Output of a DFT surrogate for materials that may not exist (not simulated directly).

crystalline BeCr on an amorphous alumina substrate by ML-r²SCAN (remark: a learned potential made the glass; this method failed a lab check) -> effective work function 4.10 eV